Output of a DFT surrogate for real and hypothetical materials (not calculations)

ML-r2SCAN+rVV10 run on SnK2Br6 (Fm-3m) finished: cohesive energy = 2.9 eV atom⁻¹
ML-r2SCAN+U run on Cu2ZnNiO5 (R-3m), (02-21) surface, from the bulk band edges finished: electron affinity = 5.7 eV
ML-r2SCAN run on IrRh3LaB (P6/mmm) finished: smallest principal Drude plasma energy ħω_p = 3.4 eV
ML-r2SCAN run on Mg4Ag3Al (Im-3m) finished: volume-normalized absorption cross section of a small nanosphere in water (700–1350 nm) = 2.4 μm²/μm³
ML-r2SCAN shifted to the HSE06 gap run on NaLi2Be2F7 (P21/c) finished: n(0) = 1.37
ML-r2SCAN run on PdCaLa2O6 (R-3), T/K = 300 finished: lattice heat conductivity = 1.3 W m-1 K-1
ML-r2SCAN run on NiPdB2 (P4/mmm) finished: lightness (L*) = 77
ML-r2SCAN run on SrZnSi2O6 (C2/c) finished: shear wave velocity = 3.7 km/s